Estimates, from a fitted model

For each compound: ML-estimated bulk modulus B [GPa]; ML-estimated Debye temperature [kelvin]; ML-estimated heat of formation [eV/at.]; ML-estimated volume per atom [Å³]
Cu0.9Fe0.1, 140 333 0.06 11.9
PtSi2, 170 361 -0.44 15.5
HfAl0.23Zn2.77, 110 311 -0.31 16.3
HgICl, 13 100 -0.53 34
K$_{2}$ZnC$_{2}$O$_{6}$, 50 378 -1.9 12.6
Cd$_{0.09}$Mg$_{0.91}$GeO$_{3}$, 160 614 -2.4 10.6
Ir$_{0.13}$Ru$_{0.87}$, 320 522 -0.01 13.6
RhZr$_{3}$Se$_{6}$, 71 247 -1.3 22